Note: every value here is a machine-learned estimate of the named method's result; none was calculated or measured. Some random noise has been added.

Note that the ML-r²SCAN segregation energy (energy change on moving the dopant from inside the semiconductor to its most stable interface site) for the a-La2O3/Si(100) interface with a single Cu interstitial (remark: an idealized interface; a learned potential made the glass) is -0.23 eV.
The ML-r²SCAN value of the segregation energy (final minus initial energy as the dopant leaves the semiconductor interior for the best interface site) for P on a host lattice site at the FeCo2Si/Si(110) interface (remark: an idealized interface) is -0.6 eV.
For a system consisting of the HfIr3/SiGe(110) interface with substitutional S (remark: an idealized interface), the ML-r²SCAN interfacial segregation energy is -2.0 eV.
For reference, the ML-r²SCAN dopant segregation energy (best interface site relative to the semiconductor interior, negative if the interface is preferred) for substitutional As on the Si site at the interface between CuTe (relaxed from COD 1526237) and Si(100) (remark: an idealized interface) is -0.60 eV.
For reference, the ML-r²SCAN solute segregation energy (energy with the dopant at its preferred interface site less that with it in the semiconductor) for an interface between ScGe and Si(100) containing an extra Co atom between lattice sites (remark: an idealized interface) is -1.73 eV.
For the segregation energy per dopant atom of an interstitial Co atom sitting between the NiSi (MnP type) film and the SiGe(110) surface (remark: an idealized interface), ML-r²SCAN yields -2.0 eV.
The entry for a-Al0.6Hf0.4O1.7 on SiGe(100) with the Li interstitial at the interface (remark: an idealized interface; a learned potential made the glass) records the ML-r²SCAN interfacial dopant segregation energy as -1.33 eV.
For reference, the ML-r²SCAN dopant segregation energy (best interface site relative to the semiconductor interior, negative if the interface is preferred) for CaAl2 (relaxed from COD 1010450) on Si(111) with In on a host lattice site at the interface (remark: an idealized interface) is about -1.9 eV.
The energy of segregation (dopant at the optimal interface site minus dopant in the semiconductor) that ML-r²SCAN assigns to one C atom in an interstitial position at the interface of Si(110) with an overlayer of Pb (fcc) (remark: an idealized interface) is -1.4 eV.
In the case of an interface between HfGe and Si(110) containing an interstitial Ta atom (remark: an idealized interface), the segregation energy (final minus initial energy as the dopant leaves the semiconductor interior for the best interface site) from ML-r²SCAN is -3.2 eV.
Note that the ML-r²SCAN interface segregation energy (referenced to the dopant inside the semiconductor, negative if the best interface site attracts it) for an extra Cu atom between lattice sites at the boundary between Si(110) and a film of HfZn2 (relaxed from COD 7221109) (remark: an idealized interface) is about -1.5 eV.
